Estimated by a model fitted to DFT

crystal, theory, remark, result
orthorhombic Ca3SiO(100)/cubic K2PdCl6(110) interface, estimated r2SCAN+rVV10, -, ideal work of separation (W_sep) 2.07 J/m2
tetragonal Nb5Si3(110)/hexagonal Cr2AlC(0001) interface, estimated r2SCAN+rVV10, -, ideal work of separation (W_sep) 4.82 J/m2
tetragonal Nb3Si(110)/L12 ThRh3(111) interface, estimated r2SCAN+rVV10, -, ideal work of separation (W_sep) 4.47 J/m2
Cu3Au-type VIr3(111)/body-centered cubic W(100) interface, estimated r2SCAN+rVV10, -, ideal work of separation (W_sep) 5.77 J/m2
orthorhombic TiSi(110)/t-HfO2(100) interface, estimated r2SCAN+rVV10, this method failed a lab check: work of separation, ideal work of separation (W_sep) 1.65 J/m2
P213 RhSi(111) on Fm-3m Rh2P(111), estimated r2SCAN+rVV10, -, ideal work of separation (W_sep) 3.84 J/m2
tetragonal Bi2O2Te(101)/rhombohedral BaNiF6(10-10) interface, estimated r2SCAN+rVV10, -, ideal work of separation (W_sep) 0.76 J/m2
orthorhombic Ag2O3(110)/orthorhombic Cs2Se3(110) interface, estimated r2SCAN+rVV10, -, ideal work of separation (W_sep) 1.38 J/m2
rhombohedral BaGeF6(01-12)/rhombohedral ZnCO3(10-14) interface, estimated r2SCAN+rVV10, -, ideal work of separation (W_sep) 0.67 J/m2
Pm-3m ErMg(100) on Pm-3m TmMg(100), estimated r2SCAN+rVV10, -, ideal work of separation (W_sep) 2.71 J/m2
cubic RbH(110)/cubic CaS(100) interface, estimated r2SCAN+rVV10, -, ideal work of separation (W_sep) 0.45 J/m2
face-centered cubic Pt(111)/tetragonal Cr5B3(101) interface, estimated r2SCAN+rVV10, -, ideal work of separation (W_sep) 5.34 J/m2
body-centered cubic Na(100)/cubic SrMg(100) interface, estimated r2SCAN+rVV10, -, ideal work of separation (W_sep) 0.88 J/m2
tetragonal Ba2Nb5O9(001)/orthorhombic CaTi2O4(021) interface, estimated r2SCAN+rVV10, -, ideal work of separation (W_sep) 2.18 J/m2
P63/mmc AuSn(10-10) on Im-3m Nb(100), estimated r2SCAN+rVV10, -, ideal work of separation (W_sep) 3.24 J/m2
P63/mmc Nb2AlC(0001) on Pm-3m ZrIr3(111), estimated r2SCAN+rVV10, -, ideal work of separation (W_sep) 5.45 J/m2
hexagonal TiB2(10-11)/hexagonal Ta3AlC2(0001) interface, estimated r2SCAN+rVV10, -, ideal work of separation (W_sep) 4.82 J/m2
tetragonal Sr2TiO4(001)/scheelite-type CaZnF4(001) interface, estimated r2SCAN+rVV10, -, ideal work of separation (W_sep) 0.98 J/m2
Cr(110) deposited on Mo-ended Mo3Si(110), estimated r2SCAN+rVV10, "this method has passed no lab check, and failed one on pairs that react", separation work 4.49 J/m2
rhombohedral KYS2(0001)/tetragonal Sr4P2O(110) interface, estimated r2SCAN+rVV10, -, ideal work of separation (W_sep) 0.82 J/m2
WC-type ZrTe(11-20)/A15 Cr3Si(100) interface, estimated r2SCAN+rVV10, -, ideal work of separation (W_sep) 2.62 J/m2
cubic Ca(100)/face-centered cubic Pt(111) interface, estimated r2SCAN+rVV10, -, ideal work of separation (W_sep) 3.46 J/m2
tetragonal Sn(100)/hexagonal Ru(10-10) interface, estimated r2SCAN+rVV10, -, ideal work of separation (W_sep) 3.46 J/m2
Pca21 Bi2MoO6(100) on I4/mmm Sr2TiO4(001), estimated r2SCAN+rVV10, -, ideal work of separation (W_sep) 0.89 J/m2